# Learned estimates of DFT results for real and hypothetical materials

We ran ML-r²SCAN+rVV10 on the 1T-TaSe$_{2}$/BiOI monolayer contact and found that its work of separation without relaxation is 0.24 J/m^2.
We ran ML-r²SCAN+rVV10 on the Ta(111)/ZrS$_{2}$ monolayer contact and found that its work of separation without relaxation is 2.98 J/m^2.
We ran ML-r²SCAN+rVV10 on the Zn(0001)/Sb$_{2}$Te$_{3}$ monolayer contact and found that its work of separation without relaxation is 0.49 J/m^2.
We ran ML-r²SCAN+rVV10 on monolayer ZrNCl on Pd(100) and found that its work of separation without relaxation is 0.57 J/m^2.
We ran ML-r²SCAN+rVV10 on the PdTe$_{2}$/GeSe monolayer contact and found that its work of separation without relaxation is 0.39 J/m^2.
We ran ML-r²SCAN+rVV10 on the Au(100)/SnSe monolayer contact and found that its work of separation without relaxation is 1.02 J/m^2.
We ran ML-r²SCAN+rVV10 on the RuO$_{2}$(110)/WSi$_{2}$N$_{4}$ monolayer contact and found that its work of separation without relaxation is 0.41 J/m^2.
We ran ML-r²SCAN+rVV10 on the As(01$\bar{1}$2)/InSe monolayer contact and found that its work of separation without relaxation is 0.28 J/m^2.
When monolayer PtTe2 on Nb(110) is calculated with ML-r²SCAN+rVV10, the work of separation without relaxation is 2.02 J/m^2.
We ran ML-r²SCAN+rVV10 on the As(01$\bar{1}$2)/α-In$_{2}$Se$_{3}$ monolayer (octahedral In down) contact and found that its work of separation without relaxation is 0.35 J/m^2.
We ran ML-r²SCAN+rVV10 on monolayer ZrS2 on Hf(10-10) and found that its work of separation without relaxation is 3.34 J/m^2.
We ran ML-r²SCAN+rVV10 on monolayer SnO on CoSi2(111) and found that its work of separation without relaxation is 1.21 J/m^2.
When the ZrSiTe/GaS monolayer contact is calculated with ML-r²SCAN+rVV10, the work of separation without relaxation is 0.24 J/m^2.
We ran ML-r²SCAN+rVV10 on the Td-MoTe$_{2}$/PtS$_{2}$ monolayer contact and found that its work of separation without relaxation is 0.29 J/m^2.
When the Ni(111)/PdSe$_{2}$ monolayer contact is calculated with ML-r²SCAN+rVV10, the work of separation without relaxation is 2.60 J/m^2.
We ran ML-r²SCAN+rVV10 on the RhTe$_{2}$/WSi$_{2}$N$_{4}$ monolayer contact and found that its work of separation without relaxation is 0.29 J/m^2.
When the Cd(10$\bar{1}$0)/SnSe$_{2}$ monolayer contact is calculated with ML-r²SCAN+rVV10, the work of separation without relaxation is 0.66 J/m^2.
We ran ML-r²SCAN+rVV10 on the TiSe$_{2}$/MoSe$_{2}$ monolayer contact and found that its work of separation without relaxation is 0.28 J/m^2.
When the Mg(0001)/Bi$_{2}$Se$_{3}$ monolayer contact is calculated with ML-r²SCAN+rVV10, the work of separation without relaxation is 2.07 J/m^2.
We ran ML-r²SCAN+rVV10 on the Ag(110)/GeS monolayer contact and found that its work of separation without relaxation is 0.88 J/m^2.
We ran ML-r²SCAN+rVV10 on monolayer BiOBr on Y(0001) and found that its work of separation without relaxation is 1.71 J/m^2.
When the Cu(110)/ZrS$_{3}$ monolayer contact is calculated with ML-r²SCAN+rVV10, the work of separation without relaxation is 1.98 J/m^2.
When the Re(10$\bar{1}$0)/antimonene monolayer contact is calculated with ML-r²SCAN+rVV10, the work of separation without relaxation is 3.23 J/m^2.
We ran ML-r²SCAN+rVV10 on the Pb(111)/PbI$_{2}$ monolayer contact and found that its work of separation without relaxation is 0.25 J/m^2.